Estimates, from a fitted model

For each compound: ML-estimated band gap [electron volts]; ML-estimated Debye temperature [kelvin]
Cd₀.₆₈Zn₀.₃₂Se is 1.95 206
Ba₃Sn₁.₉₂Si₀.₀₈S₇ is 2.51 209
Bi2 Se4 Zn1 is 0.79 176
Cd₀.₉₉Ni₀.₀₁S is 2.47 214
Bi3 F1 O4 is 2.95 213
EuGa₁.₉Yb₀.₁Se₄ is 2.14 208
I1 O1 Y1 is 4.64 223
Na1 Sb1 Sn1 is 0.38 190
KMn2Nb3O10 is 2.49 441
Ba6 S8 Zr1 [Fm3̄m] is 2.77 238
Bi1 Fe1 O5 V1 is 1.64 332
Cd1 Li2 Sn1 Te4 is 1.13 169
In1.88Cu0.12Se2.5 [P1] is 1.32 180
Al1 Co1 O6 Yb2 is 2.67 497
Ge2 K11 S20 Sb3 Zn3 is 2.52 220
Sr0.9Ba0.1HI is 4.22 191
Sr7B3O9F5 is 5.61 365
Sn₀.₈₆Ge₀.₁₄Se [Pnma] is 0.89 188
Cd₀.₉Zn₀.₁HgSe₂ is 0.75 162
Cl6 Eu5 Ir1 Se4 is 1.68 197
Na2 Pt1 S2 is 1.52 230
Zr3Ta7Sb4IrPt3 is 0.87 269
Si₀.₈₄Sn₀.₁₆ is 0.79 468
BaZn4S5 is 3.30 305